| Crystal | Space group | System | Theory | Result |
|---|---|---|---|---|
| CsK<sub>3</sub>As<sub>4</sub>Se<sub>4</sub>O<sub>24</sub> | No. 149 | calculated at 300 K | ML-r²SCAN | k<sub>L</sub> (no isotope scattering) 1.99 W m⁻¹ K⁻¹ |
| Hf<sub>3</sub>Zr<sub>16</sub>Tc<sub>6</sub>AsO<sub>49</sub> | No. 1 | - | ML-r2SCAN+rVV10 | isotropic average of the lattice thermal conductivity tensor at room temperature without isotopic disorder (phonon Boltzmann equation, r2SCAN meta-GGA) 5.8 W m⁻¹ K⁻¹ |
| PbGa<sub>12</sub>O<sub>19</sub> | No. 87 | calculated at 300 K | ML-r²SCAN | k<sub>L</sub> (no isotope scattering) 2.55 W m⁻¹ K⁻¹ |
| CuZnRhF<sub>6</sub> | No. 102 | calculated at 300 K | ML-r²SCAN | k<sub>L</sub> (no isotope scattering) 2.87 W m⁻¹ K⁻¹ |
| Cu2CdGeS4 | Pc | - | ML-r2SCAN+rVV10 | isotropic average of the lattice thermal conductivity tensor at room temperature without isotopic disorder (phonon Boltzmann equation, r2SCAN meta-GGA) 3.8 W m⁻¹ K⁻¹ |
| AgInTeS | P21 | at 300 K | ML-r2SCAN+rVV10 | k<sub>L</sub> (no isotope scattering) 0.75 W m⁻¹ K⁻¹ |
| BiBeSiBO<sub>6</sub> | No. 29 | - | ML-r²SCAN | isotropic average of the lattice thermal conductivity tensor at room temperature without isotopic disorder (phonon Boltzmann equation, r2SCAN meta-GGA) 4.1 W m⁻¹ K⁻¹ |
| Ca<sub>4</sub>ZrN<sub>4</sub> | No. 2 | calculated at 300 K | ML-r²SCAN | k<sub>L</sub> (no isotope scattering) 5.7 W m⁻¹ K⁻¹ |
| FrScCd<sub>2</sub>Se<sub>2</sub>S<sub>2</sub> | No. 2 | calculated at 300 K | ML-r²SCAN | k<sub>L</sub> (no isotope scattering) 0.66 W m⁻¹ K⁻¹ |
| Ag<sub>3</sub>Hg<sub>2</sub>In<sub>3</sub>Te<sub>8</sub> | No. 81 | calculated at 300 K | ML-r²SCAN | k<sub>L</sub> (no isotope scattering) 0.73 W m⁻¹ K⁻¹ |
| Cu2Mg3S4 | P42/nmc | at 300 K | ML-r²SCAN | k<sub>L</sub> (no isotope scattering) 1.67 W m⁻¹ K⁻¹ |
| Pb2OSe | C2/m | temperature: 300 | ML-r2SCAN+rVV10 | isotropic average of the lattice thermal conductivity tensor at room temperature without isotopic disorder (phonon Boltzmann equation, r2SCAN meta-GGA) 1.43 W m⁻¹ K⁻¹ |
| CaCoV(PO<sub>4</sub>)<sub>2</sub>F<sub>2</sub> | No. 2 | calculated at 300 K | ML-r2SCAN+U | k<sub>L</sub> (no isotope scattering) 2.91 W m⁻¹ K⁻¹ |
| Na<sub>3</sub>Ba<sub>2</sub>UO<sub>6</sub> | No. 1 | calculated at 300 K | ML-r2SCAN+U | k<sub>L</sub> (no isotope scattering) 1.80 W m⁻¹ K⁻¹ |
| Mg3ScN3 | Ima2 | temperature: 300 | ML-r²SCAN | isotropic average of the lattice thermal conductivity tensor at room temperature without isotopic disorder (phonon Boltzmann equation, r2SCAN meta-GGA) 12.3 W m⁻¹ K⁻¹ |
| Ba<sub>2</sub>MgZnSe<sub>7</sub>S<sub>9</sub> | No. 2 | calculated at 300 K | ML-r2SCAN+rVV10 | k<sub>L</sub> (no isotope scattering) 0.76 W m⁻¹ K⁻¹ |
| copper nitrate (Cu(NO<sub>3</sub>)<sub>2</sub>) | No. 61 | calculated at 300 K | ML-r2SCAN+U | k<sub>L</sub> (no isotope scattering) 1.57 W m⁻¹ K⁻¹ |
| Ra5TeS4 | I4/m | at 300 K | ML-r2SCAN+rVV10 | k<sub>L</sub> (no isotope scattering) 2.78 W m⁻¹ K⁻¹ |
| Ba2CrTaS6 | R-3m | at 300 K | ML-r²SCAN | k<sub>L</sub> (no isotope scattering) 1.53 W m⁻¹ K⁻¹ |
| ZnFe<sub>2</sub>O<sub>6</sub> | No. 12 | calculated at 300 K | ML-r2SCAN+U | k<sub>L</sub> (no isotope scattering) 8.2 W m⁻¹ K⁻¹ |
| Na<sub>3</sub>PaO(CO<sub>3</sub>)(O<sub>2</sub>)<sub>2</sub> | No. 8 | calculated at 300 K | ML-r²SCAN | k<sub>L</sub> (no isotope scattering) 1.09 W m⁻¹ K⁻¹ |
| Cu<sub>3</sub>TaS<sub>2</sub>Se<sub>2</sub> | No. 35 | temperature: 300 | ML-r²SCAN | isotropic average of the lattice thermal conductivity tensor at room temperature without isotopic disorder (phonon Boltzmann equation, r2SCAN meta-GGA) 4.9 W m⁻¹ K⁻¹ |
| Rb<sub>3</sub>VO<sub>3</sub>Se | No. 2 | calculated at 300 K | ML-r²SCAN | k<sub>L</sub> (no isotope scattering) 0.52 W m⁻¹ K⁻¹ |
| Cs<sub>3</sub>Li<sub>2</sub>MgPSeS | No. 11 | calculated at 300 K | ML-r²SCAN | k<sub>L</sub> (no isotope scattering) 0.97 W m⁻¹ K⁻¹ |